Task: estimate the ML-HSEsol result for ZnBe₃Se₄ (R3m).
Answer: formation energy -0.89 eV/atom